Machine-learning estimates, not calculations

compound  symmetry  system  functional  remark  result
m-zirconium dioxide  -  indium-fluorine pair (InZr–FO)  ML-estimated hybrid DFT (HSE06)  shallow levels aren't counted  (0/-2) charge transition level above the VBM 5.01 eV
ZB indium(III) phosphide  -  carbon-barium pair (CP–BaIn)  surrogate hybrid DFT (HSE06)  shallow levels aren't counted  (+1/0) charge transition level above the VBM 0.02 eV
diamond cubic Si  Fd-3m  interstitial Si next to interstitial vanadium (V, which isn't a vacancy)  ML-hybrid DFT (HSE06)  shallow levels aren't counted  acceptor ionization energy (0/-1) 1.1 eV
alpha-quartz germania  -  tellurium-phosphorus pair (TeO–PGe)  surrogate hybrid DFT (HSE06)  shallow levels aren't counted  (+3/+2) charge transition level above the VBM 0.7 eV
tetragonal rutile stannic oxide  -  hydrogen-magnesium pair (H_i–Mg_Sn)  surrogate hybrid DFT (HSE06)  shallow levels aren't counted  acceptor ionization energy (0/-1) 0.86 eV
ZrSiO4  I41/amd  Sn on Zr's site next to interstitial Mn  ML-estimated hybrid DFT (HSE06)  shallow levels aren't counted  (+2/+1) charge transition level above the VBM 3 eV
low quartz (silicon dioxide)  -  potassium-phosphorus pair (K_i–P_Si)  surrogate hybrid DFT (HSE06)  shallow levels aren't counted  (+2/0) charge transition level above the VBM 4.36 eV
cubic scandia  -  nickel-nickel pair (NiSc–NiSc)  ML-predicted hybrid DFT (HSE06)  shallow levels aren't counted  acceptor ionization energy (0/-1) 1.78 eV
h-BN  P63/mmc  Ga on B's site next to a vacancy of B  ML-estimated hybrid DFT (HSE06)  shallow levels aren't counted  (-2/-3) charge transition level above the VBM 4.82 eV
CuAu-I ordered InGaAs2  -  vacancy-magnesium pair (VGa–MgGa), long-range-ordered alloy  ML-hybrid DFT (HSE06)  shallow levels aren't counted  acceptor ionization energy (0/-1) 0.07 eV
rhombohedral LaAlO3  R-3c  Y on Al's site next to a vacancy of La  surrogate hybrid DFT (HSE06)  shallow levels aren't counted  (+1/-1) charge transition level above the VBM 0.53 eV
sphalerite zinc telluride  -  vacancy-tungsten pair (VTe–WZn)  ML-estimated hybrid DFT (HSE06)  shallow levels aren't counted  (+3/+2) charge transition level above the VBM 0.18 eV
monoclinic hafnia  -  oxygen-indium pair (O_i–In_Hf)  ML-estimated hybrid DFT (HSE06)  shallow levels aren't counted  (+2/+1) charge transition level above the VBM 0.34 eV
β-Si3N4  P63/m  Ca on Si's site next to P on Si's site  ML-predicted hybrid DFT (HSE06)  shallow levels aren't counted  acceptor ionization energy (0/-1) 1.34 eV
cubic calcium fluoride  Fm-3m, cubic  hydrogen-silicon pair (H_i–Si_F)  ML-hybrid DFT (HSE06)  shallow levels aren't counted  (-1/-3) charge transition level above the VBM 8.02 eV
zincite (zinc(II) oxide)  -  manganese-carbon pair (Mn_i–C_i)  ML-predicted hybrid DFT (HSE06)  shallow levels aren't counted  (+2/+1) charge transition level above the VBM 1.33 eV
monoclinic HZO  Pc, monoclinic  vacancy-sodium pair (VZr–NaHf), long-range-ordered alloy  estimated hybrid DFT (HSE06)  shallow levels aren't counted  (-1/-2) charge transition level above the VBM 1.64 eV
monoclinic IGZO  P2/m, monoclinic  niobium-cadmium pair (NbZn–CdZn), long-range-ordered alloy  surrogate hybrid DFT (HSE06)  shallow levels aren't counted  (+3/+2) charge transition level above the VBM 2.15 eV
zinc-blende AlAs  F-43m  vacancy of Al next to interstitial O  ML-hybrid DFT (HSE06)  shallow levels aren't counted  (-1/-2) charge transition level above the VBM 1.36 eV
4H-silicon carbide  -  tin-palladium pair (SnC–PdC)  estimated hybrid DFT (HSE06)  shallow levels aren't counted  acceptor ionization energy (0/-1) 2.04 eV
beta-Ga2O3  C2/m  As on Ga's site next to interstitial C  ML-hybrid DFT (HSE06)  shallow levels aren't counted  (+2/+1) charge transition level above the VBM 2.47 eV
zincblende zinc sulphide  F-43m, cubic  lutetium-chlorine pair (LuZn–ClS)  ML-estimated hybrid DFT (HSE06)  shallow levels aren't counted  (+1/0) charge transition level above the VBM 2.65 eV
bixbyite In2O3  Ia-3  S on O's site next to Zn on In's site  ML-estimated hybrid DFT (HSE06)  shallow levels aren't counted  (+1/-1) charge transition level above the VBM 2.07 eV
fluorite CeO2  -  silver atom occupying a cerium lattice site adjacent to a boron atom occupying a cerium lattice site  surrogate hybrid DFT (HSE06)  shallow levels aren't counted  (-2/-3) charge transition level above the VBM 1.63 eV